# Neural-network predictions for materials that may not exist

Calculations on Ag₃In on top of ZnO(101̄0) with ML-r2SCAN with HSE06 band edges (remark: this method failed a lab check) yield a ΦBn of 0.1 eV.

With ML-r2SCAN with HSE06 band edges, we obtain for MoNi3 on GaN(0001) (remark: this method failed a lab check) a ΦBn of 1.0 eV.

With ML-r2SCAN with HSE06 band edges, we obtain for MoPt2Si3 on Si(111), with segregated Au (remark: this method failed a lab check) a ΦBn of 0.7 eV.

Calculations on V₅Si₃ on top of H-terminated diamond(111) with ML-r2SCAN with HSE06 band edges (remark: this method failed a lab check) yield a ΦBn of 4.8 eV.

With ML-r2SCAN with HSE06 band edges, we obtain for Ni₃Sb on top of O-terminated diamond(110) (remark: this method failed a lab check) a ΦBn of 3.7 eV.

Calculations on Sc5Sn3 on β-Ga2O3(-201) with ML-r2SCAN with HSE06 band edges (remark: this method failed a lab check) yield a ΦBn of -0.2 eV.

With ML-r2SCAN with HSE06 band edges, we obtain for TiSe on ZnTe(001) (remark: this method failed a lab check) a ΦBn of 1.4 eV.

Calculations on Ti₂Cu₃ on top of ZnO(0001̄) with ML-r2SCAN with HSE06 band edges (remark: this method failed a lab check) yield a ΦBn of 0.1 eV.

With ML-r2SCAN with HSE06 band edges, we obtain for ScSn₂ on top of InP(110) (remark: this method failed a lab check) a ΦBn of 0.1 eV.

With ML-r2SCAN with HSE06 band edges, we obtain for TiSe on top of InAlAs₂(110) (remark: this method failed a lab check) a ΦBn of 0.7 eV.

Calculations on Ag₃Sn on top of Si(110), with Au segregation with ML-r2SCAN with HSE06 band edges (remark: this method failed a lab check) yield a ΦBn of 0.7 eV.

With ML-r2SCAN with HSE06 band edges, we obtain for Ni₄B₃ on top of GaN(0001̄) (remark: this method failed a lab check) a ΦBn of 0.4 eV.

Calculations on Ta₃Au on top of c-BN(001) with ML-r2SCAN with HSE06 band edges (remark: this method failed a lab check) yield a ΦBn of 3.3 eV.

With ML-r2SCAN with HSE06 band edges, we obtain for ScCo on 4H-SiC(0001) (remark: this method failed a lab check) a ΦBn of 1.3 eV.

Calculations on CuAl on top of AlN(0001̄) with ML-r2SCAN with HSE06 band edges (remark: this method failed a lab check) yield a ΦBn of 2.4 eV.

Calculations on Hf3Si2 on O-terminated diamond(001) with ML-r2SCAN with HSE06 band edges (remark: this method failed a lab check) yield a ΦBn of 3.0 eV.